Compound	Symmetry	Case	Method	Remark	Result
Mo alloyed with Li (T = 900 K)	-	-	ML-DFT-r2SCAN	-	free energy of segregation to grain boundaries -0.56 eV
(100)-oriented Sn₄CuNaKO₁₀ surface	P1̄	-	ML-DFT-r2SCAN	-	surface energy 0.62 J/m2
GaAg₃SrSe₄	C2/c	-	ML-DFT-r2SCAN	-	predicted band gap 0.73 eV
(100)-oriented SnSrK₂Te₄ surface	I4̄2d	-	ML-r²SCAN+rVV10	-	surface energy 0.32 J/m2
Au(001)–ZrSi₂(001) interface	-	-	ML-r²SCAN+rVV10	this method failed a lab check	work of separation 2.74 J/m²
Al₀.₈₁Si₀.₀₇Y₀.₀₇Sc₀.₀₅O₁.₅₃ glass	-	-	ML-DFT-r2SCAN	a learned potential made the glass	formation energy -3.19 eV/atom
Ba₂AgAs₂Au₃S₈	I4̄2m	-	ML-DFT-HSE06	-	predicted band gap 1.75 eV
PdHgRb₂SeS₃	Pmn2₁	-	ML-r²SCAN+rVV10	-	bulk modulus 25.7 GPa
KLi₂O₃H₃	P2₁/m	-	ML-DFT-HSE06	-	electronic permittivity 2.32
1L PdSe₂ supported on ZrC(100)	-	-	ML-r²SCAN+rVV10	-	unrelaxed work of separation 1.30 J/m²
(010)-oriented perovskite ScErO₃ surface	-	from the bulk band edges	ML-DFT-r2SCAN	4f levels left out	ionization potential 4.92 eV
(001)-oriented Pt₄Co₅Mn surface	P2₁/m	-	ML-DFT-r2SCAN	-	adsorption energy of H by r2SCAN -0.36 eV